Machine-learning estimates, not calculations

formula & functional & remark & ideal work of separation [J/m²] \\
\hline
pyrite CoS$_2$(100)/hexagonal Cd(0001) interface & ML-estimated r²SCAN+rVV10 & - & 0.74 \\
C15 YNi$_2$(110)/monoclinic TaSb$_2$(001) interface & ML-estimated r²SCAN+rVV10 & - & 3.44 \\
cubic Xe(110)/tetragonal CuGaTe$_2$(110) interface & ML-estimated r²SCAN+rVV10 & - & 0.21 \\
Pt(111) on Li-ended LiAlO2(101) (γ-LiAlO2 structure) & ML-estimated r²SCAN+rVV10 & this method failed a lab check: a work of adhesion's change between two substrates & 0.82 \\
tetragonal Nb$_3$B$_2$(111)/tetragonal Ni$_2$B(110) interface & ML-estimated r²SCAN+rVV10 & - & 4.85 \\
fcc Ag(100)/tetragonal CdSiAs$_2$(110) interface & ML-estimated r²SCAN+rVV10 & this method failed a lab check: work of separation & 1.26 \\
I4/mcm Mo5Si3(101) on Fm-3m Cu(110) & ML-estimated r²SCAN+rVV10 & - & 3.57 \\
Sn-terminated 211 MAX-structured Zr$_2$SnC(0001) covered by Li(110) & ML-estimated r²SCAN+rVV10 & this method has passed no lab check, and failed one on pairs that react & 2.29 \\
F-43m ZnS(100) on Fd-3m C(100) & ML-estimated r²SCAN+rVV10 & - & 3.37 \\
tetragonal Ga$_2$AsP(100) [zincblende (110)]/tetragonal BaTiO$_3$(100) interface & ML-estimated r²SCAN+rVV10 & - & 0.71 \\
Cm AlGa3N4(010) [wurtzite (11-20)] on I-4 Cu2ZnSnS4(100) & ML-estimated r²SCAN+rVV10 & - & 1.08 \\
P6322 Ni3N(0001) on P63/mmc Al5C3N(0001) & ML-estimated r²SCAN+rVV10 & this method failed a lab check: work of separation & 2.33 \\
tetragonal Mn$_2$Au(001)/D03 Fe$_3$Al(100) interface & ML-estimated r²SCAN+rVV10 & - & 4.12 \\
hexagonal NbN(10-10)/A15 Nb$_3$Te(100) interface & ML-estimated r²SCAN+rVV10 & - & 2.95 \\
I-4 Ti3Ge(110) on Fd-3m LuIr2(110) & ML-estimated r²SCAN+rVV10 & - & 4.41 \\
orthorhombic LiC(011)/cubic ZnS(100) interface & ML-estimated r²SCAN+rVV10 & - & 0.84 \\
I4/mmm Ca4Bi2O(001) on Pnma GeSe(100) & ML-estimated r²SCAN+rVV10 & - & 0.66 \\
cubic LaRu$_2$(110)/tetragonal Si$_3$Ge(112) [diamond structure (110)] interface & ML-estimated r²SCAN+rVV10 & this method failed a lab check: work of separation & 3.61 \\
α-V$_3$S(100)/hexagonal Hf$_5$Si$_3$(10-10) interface & ML-estimated r²SCAN+rVV10 & - & 3.95 \\
orthorhombic V$_6$Si$_5$(110)/trigonal CaMg$_2$Sb$_2$(10-11) interface & ML-estimated r²SCAN+rVV10 & this method failed a lab check: work of separation & 1.41 \\
B2 YAg(110)/β-NaN$_3$(01-12) interface & ML-estimated r²SCAN+rVV10 & this method failed a lab check: work of separation & 0.68 \\
monoclinic Nb$_6$C$_5$(11-1)/hcp Tl(0001) interface & ML-estimated r²SCAN+rVV10 & - & 1.87 \\
cubic VN(100)/SiC(110) (F-43m) interface & ML-estimated r²SCAN+rVV10 & this method failed a lab check: work of separation & 1.92 \\
cementite-type Cr$_3$C(011)/cubic PdCu$_3$(100) interface & ML-estimated r²SCAN+rVV10 & - & 3.96 \\
orthorhombic PtSi(100)/hexagonal MoTe$_2$(0001) interface & ML-estimated r²SCAN+rVV10 & this method failed a lab check: work of separation & 0.63 \\
CsCl-type TbZn(111)/hexagonal Hf(0001) interface & ML-estimated r²SCAN+rVV10 & - & 2.9 \\
cubic BaO(100)/orthorhombic SrBi$_2$Ta$_2$O$_9$(100) interface & ML-estimated r²SCAN+rVV10 & - & 1.31 \\
Fm-3m SrSe(100) on I4/mmm Cs2HgO2(110) & ML-estimated r²SCAN+rVV10 & - & 0.52 \\
FeSi-structured CoSi(110) covered by Ca(001) & ML-estimated r²SCAN+rVV10 & this method has passed no lab check, and failed one on pairs that react & 2.28 \\
body-centered tetragonal In(101)/fcc Ac(111) interface & ML-estimated r²SCAN+rVV10 & - & 1.83 \\
Fm-3m Co2MnGa(110) on P3121 IrGe4(10-11) & ML-estimated r²SCAN+rVV10 & - & 2.73 \\
cubic Ca(111)/monoclinic Ta$_2$Se$_3$(10-1) interface & ML-estimated r²SCAN+rVV10 & - & 1.43 \\